Wherever a method is named below, the value is a machine-learned estimate of what it would give, not a calculation or measurement. Some random noise has been added.

For a system consisting of substitutional Sn at the interface that Si(110) forms with Na (remark: an idealized interface), the estimated DFT (r2SCAN) best-site segregation energy is -1.0 eV.
Note on the (Re_Si–V_Si) defect complex in Si2N2O (disilicon dinitride oxide) (Cmc21): binding energy of the complex for neutral defects (positive = bound) with estimated hybrid DFT (HSE06) is 4.53 eV.
Result for H on Ge's site next to interstitial Li in zinc-blende SiGe (F-43m, an ordered alloy), estimated hybrid DFT (HSE06) level, binding energy (positive if they attract) (between neutral defects): about 1.3 eV.
For one P atom in place of a host Si atom at the SiGe(110) face beneath a layer of RuO₂ (rutile type) (remark: an idealized interface), we find the estimated DFT (r2SCAN) interface segregation energy (lowest-energy interface site minus semiconductor bulk site) to be about -1.1 eV.
Note that the estimated r2SCAN+rVV10 interfacial work of separation (both surfaces relaxed, impurity retained by the one that binds it more strongly) for an overlayer of Au(111) on O-terminated PdCoO₂(0001) (delafossite type) with 12.5 atoms/nm² of S at the buried interface (remark: this method has passed no lab check, and failed one on pairs that react) is about 0.7 J/m^2.
